Estimates, from a fitted model

Columns: ML-estimated band-gap energy [electron volts]; ML-estimated enthalpy of formation from the elements [eV/atom]; ML-estimated elastic modulus [GPa]
Ca10Fe5NO15F2 = 2.10 -2.75 134
GaI₂.₇Br₀.₃O₉ = 3.98 -0.63 50.0
Ag3SI0.3Br0.7 = 1.04 -0.23 29.6
Al₀.₂Cu₀.₈O = 1.73 -1.40 142
Y₂GeSe₅ = 1.38 -1.45 69
CeMg2H7Pd = 1.37 -0.47 94
Hg₃Na₂Si₂Te₈ = 1.29 -0.36 23.3
LiHoNiS3 = 1.32 -1.51 76
SnTe₀.₇Se₀.₃ = 0.22 -0.34 59
La₃AgGeSe₇ = 1.98 -1.58 72
AlGaTeO₆ = 4.36 -2.13 317
Sn0.26Ca0.74S = 2.30 -1.90 87
CaIr₄In₂Ge₄ = 0.26 -0.51 168
BaTe₀.₂Se₀.₈ [Fm-3m] = 3.27 -2.27 55
Eu₂C(NI)₂ = 2.42 -1.32 35.7
K2Mn3S4 = 2.50 -1.24 38.8